Surrogate-model predictions

bixbyite Y2O3, I_O-Sr_Y pair by ML-estimated HSE06 -> E_B (neutral) 5 eV
rutile GeO2, antimony substituting for germanium paired with tungsten substituting for germanium by estimated HSE06 -> binding energy (positive if they attract) (Sb_Ge(+1) + W_Ge(+2) → Sb_Ge–W_Ge(+3)) -0.66 eV
o-HfO2 (space group Pca21), La_Hf-Lu_Hf complex by estimated HSE06 -> binding energy associated with La_Hf(-1) + Lu_Hf(-1) → La_Hf–Lu_Hf(-2) -0.13 eV
bixbyite In2O3, nearest-neighbour configuration of the Co_i defect and substitutional Mo on the In site by surrogate HSE06 -> binding energy (positive if they attract) (Mo_In(+2) + Co_i(+2) → Mo_In–Co_i(+4)) -1.38 eV
TaN (space group P-6m2), substitutional Sn on the N sublattice diffusing with a N vacancy, WC-type by ML-r2SCAN -> migration energy 5.51 eV
diamond, interstitial C adjacent to one Si atom in place of a host C atom by ML-estimated HSE06 (remark: shallow levels aren't counted) -> thermodynamic -1/-2 level above the valence band 4.59 eV
β-Ga2O3, Cl on O's site next to interstitial K by estimated HSE06 -> fixed-charge binding energy (q = +2) -0.37 eV
β-Si3N4 (space group P63/m), Ba_Si-Ga_N complex by ML-estimated HSE06 -> binding energy in the neutral charge state 3.98 eV
anatase TiO2, Al_Ti-Fe_Ti complex by estimated HSE06 -> binding energy (positive if they attract) (Al_Ti(-1) + Fe_Ti(0) → Al_Ti–Fe_Ti(-1)) 0.12 eV
wurtzite GaN, Hf on Ga's site next to interstitial C by ML-estimated HSE06 -> association energy for Hf_Ga(+1) + C_i(+2) → Hf_Ga–C_i(+3) -0.84 eV
Al2O3 (space group R-3c), 0 state of interstitially diffusing Se, corundum by estimated HSE06 -> migration barrier 1.59 eV
alpha-quartz SiO2 (space group P3221), interstitial O atom with the Na-on-Si substitution as its nearest neighbour by ML-predicted HSE06 -> binding energy for all-neutral constituents 3.17 eV